Machine-learning estimates, not calculations

## P63/mmc Pt2Si3(0001) on Cmcm NbB(010)
estimated r2SCAN+rVV10 results
work of separation: 4.6 J/m²

## Fm-3m ScSb(100) on Im-3m Ta(110)
estimated r2SCAN+rVV10 results
work of separation: 2.6 J/m²

## CuAl(001) (C2/m)/NbSi2(10-10) (P6222)
estimated r2SCAN+rVV10 results
work of separation: 3.2 J/m²

## I4/mmm WSi2(001) on Fd-3m YNi2(111)
estimated r2SCAN+rVV10 results
work of separation: 3.6 J/m²

## BaZnOS(011) (Cmcm)/Ac2O3(0001) (P-3m1)
estimated r2SCAN+rVV10 results
work of separation: 0.9 J/m²

## TiAl(101) on a SrMoO3(110) (cubic perovskite structure) substrate
estimated r2SCAN+rVV10 results
remark: this method has passed no lab check, and failed one on pairs that react
work of separation: 2.8 J/m²

## Ca2Al2O5(010) (Ima2)/PtS(101) (P42/mmc)
estimated r2SCAN+rVV10 results
work of separation: 1.4 J/m²

## RuAl(110) (Pm-3m)/ScNi2(111) (Fd-3m)
estimated r2SCAN+rVV10 results
work of separation: 4.2 J/m²

## Zr2Se(010) (Pnnm)/CaO2H2(0001) (P-3m1)
estimated r2SCAN+rVV10 results
remark: this method failed a lab check: work of separation
work of separation: 0.8 J/m²

## Fm-3m NiO(100) on P4/nmm ThOS(001)
estimated r2SCAN+rVV10 results
work of separation: 0.7 J/m²

## Al(111) (Fm-3m)/LuPd(111) (Pm-3m)
estimated r2SCAN+rVV10 results
work of separation: 2.6 J/m²

## Fd-3m NdPt2(100) on P4mm BaTiO3(100)
estimated r2SCAN+rVV10 results
remark: this method failed a lab check: work of separation
work of separation: 2.9 J/m²

## V3B2(110) (P4/mbm)/Ir3Si(110) (I4/mcm)
estimated r2SCAN+rVV10 results
work of separation: 6.6 J/m²

## YPt2(100) (Fd-3m)/Ni3Si(100) (Pm-3m)
estimated r2SCAN+rVV10 results
work of separation: 3.7 J/m²

## Cmcm CaAg(111) on Pm-3m LaZn(111)
estimated r2SCAN+rVV10 results
work of separation: 1.5 J/m²

## FePt(100) (P4/mmm)/ZnS(0001)A (P63mc) [4H polytype]
estimated r2SCAN+rVV10 results
remark: this method failed a lab check: work of separation
work of separation: 1.3 J/m²

## Cmc21 Ca3Ti2O7(110) on R-3m SrCN2(01-12)
estimated r2SCAN+rVV10 results
work of separation: 0.8 J/m²

## Sr(001) on a LiF(001) (rock salt structure) substrate
estimated r2SCAN+rVV10 results
remark: this method failed a lab check: a work of adhesion's change between two substrates
work of separation: 0.2 J/m²

## Fe3O4(110) (Fd-3m)/SrS2(112) (I4/mcm)
estimated r2SCAN+rVV10 results
remark: this method failed a lab check: work of separation
work of separation: 1.3 J/m²

## ThNi2(0001) (P6/mmm)/VB(001) (Cmcm)
estimated r2SCAN+rVV10 results
work of separation: 5.6 J/m²

## PrB6(111) (Pm-3m)/RbBr(100) (Fm-3m)
estimated r2SCAN+rVV10 results
remark: this method failed a lab check: work of separation
work of separation: 0.4 J/m²

## P-31c Ti6O(0001) on Cmcm SrSn(010)
estimated r2SCAN+rVV10 results
work of separation: 1.6 J/m²

## PtSi(100) (Pnma)/SiC(111)B (F-43m)
estimated r2SCAN+rVV10 results
remark: this method failed a lab check: work of separation
work of separation: 3.4 J/m²

## PdSe2(001) (Pbca)/BaTiO3(100) (Amm2)
estimated r2SCAN+rVV10 results
work of separation: 0.7 J/m²

## AuZn(100) (Pm-3m)/YInO3(10-10) (P63cm)
estimated r2SCAN+rVV10 results
remark: this method failed a lab check: work of separation
work of separation: 1.7 J/m²

## Mo3Te4(01-12) (R-3)/TaN(10-10) (P-62m)
estimated r2SCAN+rVV10 results
work of separation: 1.7 J/m²

## MoB(001) (I41/amd)/LaMg(100) (Pm-3m)
estimated r2SCAN+rVV10 results
work of separation: 2.9 J/m²

## Cu15Si4(110) (I-43d)/V3Ge(110) (Pm-3n)
estimated r2SCAN+rVV10 results
work of separation: 4.6 J/m²

## InP(110) (F-43m)/SnS(100) (Pnma)
estimated r2SCAN+rVV10 results
work of separation: 0.3 J/m²

## Pbcn W2C(101) on P-3m1 ZrTe2(0001)
estimated r2SCAN+rVV10 results
work of separation: 1.8 J/m²

## Cmcm ScSi(001) on Pnma BaCu2S2(100)
estimated r2SCAN+rVV10 results
remark: this method failed a lab check: work of separation
work of separation: 2.7 J/m²

## Ru(0001) on a SiC(11−20) (4H structure) substrate
estimated r2SCAN+rVV10 results
remark: this method failed its lab check
work of separation: 4.1 J/m²